ML-DFT (r2SCAN) gives Sc<sub>6</sub>Mg<sub>5</sub>P in Cmmm, No. 65 a light transmittance τ<sub>v</sub> of a 10 nm layer of 29 %.
ML-r²SCAN+U shifted to the HSE06 gap predicts that Ni5S(PO4)6 in R3 has a refractive index perpendicular to the c axis at 589 nm of 1.25.